compound, space group, functional, remark, result
Hf0.6La0.33Si0.07O0.262N1.049 glass, -, ML-DFT-r2SCAN, a learned potential made the glass, ε(0) 25
HZnVO4, C2, ML-DFT-r2SCAN, -, formation enthalpy -1.9 eV per atom
Pb(111) on YAlO3(010) (orthorhombic perovskite structure), -, ML-r2SCAN+rVV10 with HSE06 band edges, -, E_c − E_F at the interface 3.7 eV
Bi2Po2Se, R-3m, ML-r2SCAN+rVV10, -, B_0 32 GPa